Machine-learning estimates, not calculations

| compound | case | method | remark | result |
|---|---|---|---|---|
| GaP | Ca_Ga-V_Ga pair, q = -4, zinc-blende | ML-estimated r2SCAN | - | migration barrier 2.23 eV |
| rhombohedral perovskite LaAlO3 | extra, interstitial lithium atom beside a nickel atom occupying an aluminum site | ML-HSE06 | shallow levels aren't counted | location of ε(+2/+1) above the valence band edge 0.82 eV |
| monoclinic HfO2 | Hf vacancy and a single Cu atom replacing Hf side by side | ML-predicted HSE06 | - | binding energy for Cu_Hf(-3) + v_Hf(-4) → Cu_Hf–v_Hf(-7) -1.45 eV |
| alpha-quartz SiO<sub>2</sub> | Zn dopant on a Si site paired with interstitial vanadium | ML-predicted DFT-HSE06 | - | binding energy E<sub>b</sub> (Zn<sub>Si</sub><sup>0</sup> + vanadium<sub>i</sub><sup>+2</sup> ⇌ (Zn<sub>Si</sub>-vanadium<sub>i</sub>)<sup>+2</sup>, energy released on pairing) 2.59 eV |